Approximate values from a learned model for possibly hypothetical materials

Within ML-DFT-r2SCAN, crystalline Ag3Mo/ZrO2 (remark: a learned potential made the glass) is found to have an unrelaxed work of separation of 1.25 J m-2.
Within ML-r²SCAN+rVV10 with HSE06 band edges, R-3c Zr3O(0001) on P-4m2 InGaAs2(100) [zincblende (110)] (remark: this method failed a lab check) is found to have an n-type barrier height of -0.10 eV.
Within ML-r²SCAN+rVV10, amorphous Si93Fe7 oxide (remark: a learned potential made the glass) is found to have an E_form of -2.94 eV/atom.
amorphous Si75Mg19Ta6 oxide was studied in an ML model of a learned potential, where its ρ_mass equals 2.65 g/cm³.